Estimates for ideal, clean interfaces

compound & functional & remark & ideal work of separation (W_sep) [J m-2] \\
\hline
Ni₃S₂(011̄2) deposited on GdScO₃(001) & estimated r²SCAN+rVV10 & this method failed a lab check: work of separation & 1.6 \\
NbO(100) deposited on hexagonal NbN(101̄2) & estimated r²SCAN+rVV10 & - & 4.7 \\
CaIn₂P₂(0001) deposited on SrY₂O₄(001) & estimated r²SCAN+rVV10 & - & 1.2 \\
P63/mmc Zn(0001) on I4/mmm In(101) & estimated r²SCAN+rVV10 & - & 1 \\